{"compound": "In0.1875Al0.5625Ga0.25N/GaN on ZnO(10−10)", "method": "ML-HSE06 + SOC", "estimated bandgap of In0.1875Al0.5625Ga0.25N [eV]": 3.43}
{"compound": "AlAs0.6875P0.3125/In0.0625Al0.9375P on Al0.4375Ga0.5625P(001)", "method": "ML-HSE06 + SOC", "estimated bandgap of AlAs0.6875P0.3125 [eV]": 1.73}
{"compound": "In0.4375Ga0.5625P/Al0.75Ga0.25As on GaAs(001)", "method": "ML-HSE06 + SOC", "estimated bandgap of In0.4375Ga0.5625P [eV]": 1.97}
{"compound": "interface of CdMgSe (18.75% Cd) with In0.1875Al0.0625Ga0.75As0.75Sb0.25, coherently strained to (001)-oriented InP", "method": "ML-HSE06 + SOC", "estimated bandgap of Cd0.1875Mg0.8125Se [eV]": 3.02}
{"compound": "interface of In0.75Ga0.25As0.875Sb0.125 with AlAsSb (81.25% Sb), coherently strained to (001)-oriented Al0.5625Ga0.4375Sb", "method": "ML-HSE06 + SOC", "estimated bandgap of In0.75Ga0.25As0.875Sb0.125 [eV]": 0.125}
{"compound": "interface of AlAsP (37.5% P) with Al0.75Ga0.25As0.5625P0.4375, coherently strained to (110)-oriented Al0.25Ga0.75P", "method": "ML-HSE06 + SOC", "estimated bandgap of AlAs0.625P0.375 [eV]": 1.58}
{"compound": "interface of ZnCdSe (31.25% Zn) with InAlAs (12.5% In), coherently strained to (001)-oriented InP", "method": "ML-HSE06 + SOC", "estimated bandgap of Zn0.3125Cd0.6875Se [eV]": 1.53}
{"compound": "interface of AlGaAs (87.5% Al) with In0.5625Al0.4375As0.75P0.25, coherently strained to (001)-oriented InP", "method": "ML-HSE06 + SOC", "estimated bandgap of Al0.875Ga0.125As [eV]": 1.62}